Estimates for ideal, clean interfaces

Tl (0001)/MoO2 (010) stack
functional: ML-r2SCAN+rVV10
remark: this method has passed no lab check, and failed one on pairs that react
work of separation: 0.7 J/m²

ZrMo2 (111) covered by PdCu3 (111)
functional: ML-r2SCAN+rVV10
work of separation: 4.2 J/m²

Fm-3m ScB12(111) on P-31m CaSb2O6(11-20)
functional: ML-r2SCAN+rVV10
remark: this method failed a lab check: work of separation
work of separation: 3.7 J/m²

K2PtCl4 (001) covered by HfO2 (001) (Pbca)
functional: ML-r2SCAN+rVV10
work of separation: 0.3 J/m²

Ti5Si3 (10-10) covered by β-W (110)
functional: ML-r2SCAN+rVV10
work of separation: 5.5 J/m²

P4/mmm TiAl(101) on P6/mmm CoSn(10-10)
functional: ML-r2SCAN+rVV10
work of separation: 3.1 J/m²

ZrAl3 (001) covered by HoTl (110)
functional: ML-r2SCAN+rVV10
work of separation: 2.2 J/m²

SrNb4O6 (001) covered by Y2C3 (100)
functional: ML-r2SCAN+rVV10
work of separation: 1.7 J/m²

P-4m2 InGaAs2(112) [zincblende (110)] on I-42m Cu2ZnSiTe4(110)
functional: ML-r2SCAN+rVV10
work of separation: 0.7 J/m²

P63/mmc Mo2GaC(10-12) on P-3m1 Ti2O(01-11)
functional: ML-r2SCAN+rVV10
work of separation: 3.4 J/m²

Fm-3m CoO(100) on Fm-3m SrS(100)
functional: ML-r2SCAN+rVV10
work of separation: 0.6 J/m²

Li(110) on Mo-ended MoB2(0001) (rhombohedral MoB2 structure)
functional: ML-r2SCAN+rVV10
remark: this method has passed no lab check, and failed one on pairs that react
work of separation: 2.1 J/m²

LaSF (101) covered by Ta2B (001)
functional: ML-r2SCAN+rVV10
remark: this method failed a lab check: work of separation
work of separation: 2 J/m²

Mo3Ge (100) covered by β-W (100)
functional: ML-r2SCAN+rVV10
work of separation: 6.4 J/m²

ScVO4 (100) covered by PdHg (110)
functional: ML-r2SCAN+rVV10
remark: this method failed a lab check: work of separation
work of separation: 0.5 J/m²

CaI2 (0001) covered by YP (100)
functional: ML-r2SCAN+rVV10
remark: this method failed a lab check: work of separation
work of separation: 0.3 J/m²

La2Si2O7 (001) covered by Tl (10-10)
functional: ML-r2SCAN+rVV10
remark: this method failed a lab check: work of separation
work of separation: 0.6 J/m²

Pm-3m TmIn3(100) on Pnma Cd2GeAs4(001)
functional: ML-r2SCAN+rVV10
remark: this method failed a lab check: work of separation
work of separation: 1.3 J/m²

Al (111)/CaWO4 (112) stack
functional: ML-r2SCAN+rVV10
remark: this method failed a lab check: a work of adhesion's change between two substrates
work of separation: 0.6 J/m²

InAs (100) covered by CoGa3 (001)
functional: ML-r2SCAN+rVV10
remark: this method failed a lab check: work of separation
work of separation: 2.1 J/m²

P4/nmm PaAs2(001) on P42/mnm GeO2(100)
functional: ML-r2SCAN+rVV10
remark: this method failed a lab check: work of separation
work of separation: 1.4 J/m²

Ag4SiO4 (101) covered by BaAgP (0001)
functional: ML-r2SCAN+rVV10
work of separation: 2.2 J/m²

NdAlO3 (01-12) covered by Fe2B (001)
functional: ML-r2SCAN+rVV10
remark: this method failed a lab check: work of separation
work of separation: 2.1 J/m²

Ba4Sb2O (101) covered by LaPt2 (111)
functional: ML-r2SCAN+rVV10
remark: this method failed a lab check: work of separation
work of separation: 1.5 J/m²